Surrogate-model predictions

Crystal	Theory	Remark	Result
orthorhombic V<sub>2</sub>C(110) grown on hexagonal LiPd(10-11)	ML-predicted r2SCAN+rVV10	-	ideal work of separation (W<sub>sep</sub>) 3.18 J/m²
cubic ScSb(100) grown on tetragonal AcOCl(001)	ML-predicted r2SCAN+rVV10	this method failed a lab check: work of separation	ideal work of separation (W<sub>sep</sub>) 0.9 J/m²
C-ended Ti<sub>3</sub>AlC(111)/K(110) interface	ML-predicted r2SCAN+rVV10	this method has passed no lab check, and failed one on pairs that react	separation work 1.27 J/m²
hexagonal ZrTe(10-10) grown on hexagonal Zn(0001)	ML-predicted r2SCAN+rVV10	-	ideal work of separation (W<sub>sep</sub>) 0.56 J/m²
hexagonal ScB<sub>2</sub>(0001) grown on tetragonal NbGa<sub>3</sub>(001)	ML-predicted r2SCAN+rVV10	-	ideal work of separation (W<sub>sep</sub>) 4.72 J/m²
hexagonal Os(0001) grown on tetragonal CaZnF<sub>4</sub>(001)	ML-predicted r2SCAN+rVV10	this method failed a lab check: work of separation	ideal work of separation (W<sub>sep</sub>) 0.87 J/m²
trigonal Ge<sub>2</sub>Sb<sub>2</sub>Te<sub>5</sub>(0001) grown on cubic ZrO<sub>2</sub>(110)	ML-predicted r2SCAN+rVV10	-	ideal work of separation (W<sub>sep</sub>) 0.45 J/m²
hexagonal ZrB<sub>2</sub>(10-11) grown on SnSe(100) (Pnma)	ML-predicted r2SCAN+rVV10	this method failed a lab check: work of separation	ideal work of separation (W<sub>sep</sub>) 1.34 J/m²
tetragonal SrGa<sub>4</sub>(101) grown on hexagonal ScAl<sub>3</sub>C<sub>3</sub>(0001)	ML-predicted r2SCAN+rVV10	this method failed a lab check: work of separation	ideal work of separation (W<sub>sep</sub>) 2.39 J/m²
trigonal Te(10-10) grown on tetragonal MgSb<sub>2</sub>O<sub>6</sub>(100)	ML-predicted r2SCAN+rVV10	-	ideal work of separation (W<sub>sep</sub>) 0.41 J/m²
cubic Au(110) grown on monoclinic Cu<sub>6</sub>Sn<sub>5</sub>(100)	ML-predicted r2SCAN+rVV10	-	ideal work of separation (W<sub>sep</sub>) 2.29 J/m²
orthorhombic Ta<sub>3</sub>S<sub>2</sub>(010) grown on rhombohedral RbNdSe<sub>2</sub>(10-14)	ML-predicted r2SCAN+rVV10	this method failed a lab check: work of separation	ideal work of separation (W<sub>sep</sub>) 0.39 J/m²